Machine-learning estimates for materials that may not exist

When Ca2La2O5 (calcium lanthanum oxide) (space group Cmce) is calculated with ML-HSE06, the electronic permittivity is 4.03.
When CsFr3As4O12 (space group P1) is calculated with ML-r2SCAN+U and PBEsol+U, the electronic permittivity is 2.66.
When Cs2CaTe2 (space group Ibam) is calculated with ML-r2SCAN and r2SCAN+rVV10, the electronic permittivity is 3.70.
We ran ML-r2SCAN+U and HSE06 on Sm2CoTiO6 (samarium cobalt titanium oxide) (space group P2_1/c) and found that its electronic permittivity is 4.74.
We ran ML-r2SCAN+U+rVV10 and HSE06 on Tl3Mo2Cl9 (thallium molybdenum chloride) (space group P6_3/mmc) and found that its electronic permittivity is 3.92.
When Zr2PbBaSe2S4 (space group Pmn2_1) is calculated with ML-HSEsol, the electronic permittivity is 8.7.
We ran ML-HSE06 on TiYSi2O7 (space group I222) and found that its electronic permittivity is 3.30.
We ran ML-HSE06, on the structure from r2SCANh on Cr5Mo6W9O60 (chromium molybdenum tungsten oxide) (space group P2_1) and found that its electronic permittivity in HSE06 is 4.13.